{"formula": "amorphous tungsten silicon gallium oxide (W0.53Si0.29Ga0.18O2.44)", "xc": "ML-r2SCAN+rVV10", "remark": "a learned potential made the glass", "formation energy per atom (E_form) [eV/atom]": -2.4}
{"formula": "a-C-Zr-H (29 at.% Zr and 6 at.% H, balance C, density 1.979 g/cm³)", "xc": "ML-r2SCAN+rVV10", "remark": "a learned potential made the glass", "formation energy per atom (E_form) [eV/atom]": -0.1}
{"formula": "amorphous calcium indium aluminum oxide (Ca0.47In0.3Al0.23O1.265)", "xc": "ML-r2SCAN+rVV10", "remark": "a learned potential made the glass", "formation energy per atom (E_form) [eV/atom]": -2.7}
{"formula": "a-HfGeSiZrON (14.1 at.% Hf, 11.2 at.% Ge, 8.6 at.% Si, 3.3 at.% Zr, 39.6 at.% O and 23.2 at.% N)", "xc": "ML-r2SCAN+rVV10", "remark": "a learned potential made the glass", "formation energy per atom (E_form) [eV/atom]": -2.2}
{"formula": "amorphous aluminum boron titanium germanium oxide (Al0.42B0.3Ti0.16Ge0.12O1.64)", "xc": "ML-r2SCAN+rVV10", "remark": "a learned potential made the glass", "formation energy per atom (E_form) [eV/atom]": -2.8}
{"formula": "amorphous Bi49Al28Ta15La8 oxide", "xc": "ML-r2SCAN+rVV10", "remark": "a learned potential made the glass", "formation energy per atom (E_form) [eV/atom]": -2.4}
{"formula": "amorphous niobium titanium oxide (Nb0.78Ti0.22O2.39)", "xc": "ML-r2SCAN+rVV10", "remark": "a learned potential made the glass", "formation energy per atom (E_form) [eV/atom]": -2.9}
{"formula": "a-S-Te-As (17 at.% Te and 10 at.% As, balance S)", "xc": "ML-r2SCAN+rVV10", "remark": "a learned potential made the glass", "formation energy per atom (E_form) [eV/atom]": 0.1}
{"formula": "a-Se-Ge-La (19 at.% Ge and 5 at.% La, balance Se)", "xc": "ML-r2SCAN+rVV10", "remark": "a learned potential made the glass", "formation energy per atom (E_form) [eV/atom]": -0.2}
{"formula": "a-SiZrAlCaON (25.3 at.% Si, 5.7 at.% Zr, 4.5 at.% Al, 2.3 at.% Ca, 44.8 at.% O and 17.4 at.% N)", "xc": "ML-r2SCAN+rVV10", "remark": "a learned potential made the glass", "formation energy per atom (E_form) [eV/atom]": -2.5}
{"formula": "amorphous silicon aluminum boron oxide (Si0.5Al0.27B0.23O1.75)", "xc": "ML-r2SCAN+rVV10", "remark": "a learned potential made the glass", "formation energy per atom (E_form) [eV/atom]": -2.9}
{"formula": "a-B0.489C0.133N0.378:H (55 at.% H, density 2.002 g/cm³)", "xc": "ML-r2SCAN+rVV10", "remark": "a learned potential made the glass", "formation energy per atom (E_form) [eV/atom]": -0.3}
{"formula": "amorphous Hf54Ti23Pd23 oxide", "xc": "ML-r2SCAN+rVV10", "remark": "a learned potential made the glass", "formation energy per atom (E_form) [eV/atom]": -3.1}
{"formula": "amorphous yttrium hafnium oxide (Y0.83Hf0.17O1.585)", "xc": "ML-r2SCAN+rVV10", "remark": "a learned potential made the glass", "formation energy per atom (E_form) [eV/atom]": -3.8}
{"formula": "amorphous aluminum silicon strontium zirconium oxide (Al0.39Si0.37Sr0.12Zr0.12O1.685)", "xc": "ML-r2SCAN+rVV10", "remark": "a learned potential made the glass", "formation energy per atom (E_form) [eV/atom]": -3.2}
{"formula": "amorphous zinc indium silicon oxide (Zn0.76In0.18Si0.06O1.15)", "xc": "ML-r2SCAN+rVV10", "remark": "a learned potential made the glass", "formation energy per atom (E_form) [eV/atom]": -1.7}
{"formula": "Mo-B-Al amorphous alloy (15 at.% B and 13 at.% Al, balance Mo)", "xc": "ML-DFT-r2SCAN", "remark": "a learned potential made the glass", "formation energy per atom (E_form) [eV/atom]": 0.1}
{"formula": "amorphous niobium aluminum tungsten oxide (Nb0.83Al0.1W0.07O2.435)", "xc": "ML-r2SCAN+rVV10", "remark": "a learned potential made the glass", "formation energy per atom (E_form) [eV/atom]": -2.8}
{"formula": "amorphous silicon lanthanum titanium zirconium oxide (Si0.57La0.23Ti0.16Zr0.04O1.885)", "xc": "ML-r2SCAN+rVV10", "remark": "a learned potential made the glass", "formation energy per atom (E_form) [eV/atom]": -3.2}
{"formula": "amorphous Si55Ba45 oxynitride with 17% N", "xc": "ML-r2SCAN+rVV10", "remark": "a learned potential made the glass", "formation energy per atom (E_form) [eV/atom]": -2.8}
{"formula": "a-P-Zr-Hf (13 at.% Zr and 9 at.% Hf, balance P)", "xc": "ML-DFT-r2SCAN", "remark": "a learned potential made the glass", "formation energy per atom (E_form) [eV/atom]": -0.5}
{"formula": "amorphous hafnium magnesium oxide (Hf0.72Mg0.28O1.72)", "xc": "ML-r2SCAN+rVV10", "remark": "a learned potential made the glass", "formation energy per atom (E_form) [eV/atom]": -3.6}
{"formula": "a-LuZrON (23.5 at.% Lu, 15 at.% Zr, 54.1 at.% O and 7.4 at.% N)", "xc": "ML-r2SCAN+rVV10", "remark": "a learned potential made the glass", "formation energy per atom (E_form) [eV/atom]": -3.5}
{"formula": "a-GaSe4", "xc": "ML-r2SCAN+rVV10", "remark": "a learned potential made the glass", "formation energy per atom (E_form) [eV/atom]": -0.2}